Machine-learning estimates for real and hypothetical materials

Compound & Symmetry & Functional & Reflectance in the transparent region below the gap \\
\hline
Mg$_{3}$MnP$_{2}$O$_{8}$ & I4$_{1}$/a & ML-r2SCAN+U and HSE06 & 0.0634 \\
SrZrWO6 & P312 & ML-DFT-HSE06 & 0.099 \\